# Neural-network predictions for possibly hypothetical materials (not calculations)

monoclinic C16H14CuO8 (C2/c, #15) by ML-r²SCAN+rVV10 shifted to the HSE06 gap → ideal solar conversion efficiency of a 0.5 micron thick PV cell without phonon-assisted absorption 0.3 %
monoclinic NaCaMg6UN7 (C2/c, #15) by ML-r²SCAN shifted to the HSE06 gap → ideal solar conversion efficiency of a 0.5 micron thick PV cell without phonon-assisted absorption 4.3 %
trigonal Ba5Sr3Sb2P3 (P3m1, #156) by ML-r²SCAN+rVV10 shifted to the HSE06 gap → ideal solar conversion efficiency of a 0.5 micron thick PV cell without phonon-assisted absorption 15.6 %
trigonal LiSr3Rh(PO4)3F (P-3, #147) by ML-r²SCAN shifted to the HSE06 gap → ideal solar conversion efficiency of a 0.5 micron thick PV cell without phonon-assisted absorption 0.1 %
trigonal Ga4Sm2O9 (P-3c1, #165) by ML-r²SCAN+U shifted to the HSE06 gap → ideal solar conversion efficiency of a 0.5 micron thick PV cell without phonon-assisted absorption 0.0 %
tetragonal La2MnSrAs2O2 (P-4m2, #115) by ML-r²SCAN shifted to the HSE06 gap → ideal solar conversion efficiency of a 0.5 micron thick PV cell without phonon-assisted absorption 23.1 %
CaZnZr2N4 (Cmcm) by ML-r²SCAN shifted to the HSE06 gap → ideal solar conversion efficiency of a 0.5 micron thick PV cell without phonon-assisted absorption 17.6 %
orthorhombic KAlSb2S5 (Cmc21, #36) by ML-r²SCAN+rVV10 shifted to the HSE06 gap → ideal solar conversion efficiency of a 0.5 micron thick PV cell without phonon-assisted absorption 9.7 %
tetragonal K2TeCl6 (P4/mnc, #128) by ML-r²SCAN+rVV10 shifted to the HSE06 gap → ideal solar conversion efficiency of a 0.5 micron thick PV cell without phonon-assisted absorption 1.0 %
tetragonal Fr3Cs8KEu4F24 (P-4, #81) by ML-r²SCAN shifted to the HSE06 gap → ideal solar conversion efficiency of a 0.5 micron thick PV cell without phonon-assisted absorption 0.1 %
monoclinic Cs2Rb3KF6 (C2/m, #12) by ML-r²SCAN shifted to the HSE06 gap → ideal solar conversion efficiency of a 0.5 micron thick PV cell without phonon-assisted absorption 0.0 %
orthorhombic TlAgUS3 (Cmcm, #63) by ML-r²SCAN shifted to the HSE06 gap → ideal solar conversion efficiency of a 0.5 micron thick PV cell without phonon-assisted absorption 13.3 %